Learned estimates of DFT results (not simulated directly):

Calculations on La7Ce2Y14Rh4S6 in Immm with ML-r2SCAN+rVV10 yield a cohesive energy per atom of 5.34 eV per atom.